compound  symmetry  functional  result
ZnSb2(0 1 1) surface  #33  ML-BEEF-vdW, on RPBE's structures  O adsorption energy (BEEF-vdW) 0.87 eV
GaTiTaO6  #102  ML-HSE  estimated energy gap 3.55 eV